Surrogate-model predictions

ML-predicted r2SCAN+rVV10 run on NiSb(10-10) [P63/mmc] covered by Ni2B(101) [I4/mcm] finished: work of separation = 2.6 J/m²
ML-predicted r2SCAN+rVV10 run on ZnIn2Te4(100) [I-4] covered by SrGa4(112) [I4/mmm] (remark: this method failed a lab check: work of separation) finished: work of separation = 0.8 J/m²
ML-predicted r2SCAN+rVV10 run on Rb2CaH4(001) [I4/mmm] covered by LaSb(100) [Fm-3m] (remark: this method failed a lab check: work of separation) finished: work of separation = 0.5 J/m²
ML-predicted r2SCAN+rVV10 run on TlBr(110) [Pm-3m] covered by SiS2(010) [Ibam] finished: work of separation = 0.2 J/m²
ML-predicted r2SCAN+rVV10 run on LaScO3(001) [Pnma] covered by LaYO3(001) [Pnma] finished: work of separation = 2.8 J/m²
ML-predicted r2SCAN+rVV10 run on Ti3O(10-10) [P-31c] covered by Ti5Se4(110) [I4/m] finished: work of separation = 2.1 J/m²
ML-predicted r2SCAN+rVV10 run on PaOBr3(10-1) [C2/m] covered by W(110) [Im-3m] (remark: this method failed a lab check: work of separation) finished: work of separation = 0.8 J/m²
ML-predicted r2SCAN+rVV10 run on Fm-3m Pd(100) on Pnma ScAlO3(100) (remark: this method failed a lab check: work of separation) finished: work of separation = 1.5 J/m²